Surrogate-model predictions

Q: What does ML-predicted HSE06 give for C on Sr's site next to Fe on Ti's site in tetragonal SrTiO3 [I4/mcm] (remark: shallow levels aren't counted)?
A: The transition level above valence band (+5/+3) is 0.4 eV.

Q: What does ML-HSE06 give for As on N's site next to Y on Ga's site in wurtzite GaN [P63mc]?
A: The binding energy (positive if they attract) (between neutral defects) is -0.37 eV.

Q: What does ML-predicted HSE06 give for Sr on Si's site next to interstitial F in alpha-quartz SiO2 [P3221]?
A: The binding energy (positive if they attract) (Sr_Si(-1) + F_i(-1) → Sr_Si–F_i(-2)) is 0.6 eV.

Task: estimate the ML-HSE06 result for the C–Be complex (C$_{\mathrm{Ge}}$–Be$_{\mathrm{i}}$) in diamond-cubic germanium [Fd$\bar{3}$m, cubic].
Answer: binding energy (positive if they attract) (Fermi level at the conduction band's bottom) 0.95 eV